Estimated by a model fitted to DFT

When an extra Li atom between lattice sites as a nearest neighbour of the Li_i defect in θ-Al2O3 is calculated with surrogate HSE06, the binding energy when E_F lies at the valence band's top is -0.4 eV. When a complex of Hf at a site normally held by Ga and Hf substituting for Ga at nearest-neighbour separation in wurtzite GaN [P63mc] is calculated with ML-predicted HSE06, the binding energy evaluated at mid-gap is -0.37 eV. When B on Hf's site next to Ta on Hf's site in monoclinic HfO2 [P21/c] is calculated with ML-HSE06, the pair binding energy (B_Hf(+1) + Ta_Hf(+1) → B_Hf–Ta_Hf(+2)) is 0.13 eV. When a complex of a vacancy on the Si sublattice and one Cl atom in place of a host Si atom at nearest-neighbour separation in 4H-SiC is calculated with estimated HSE06, the binding energy (attraction positive) for Cl_Si(+2) + v_Si(-1) → Cl_Si–v_Si(+1) is 2.63 eV.